NbNi2Bi2S8 (P4/mmm)
functional: ML-r2SCAN+rVV10
highest plasma frequency ωp in any direction: 1.74 eV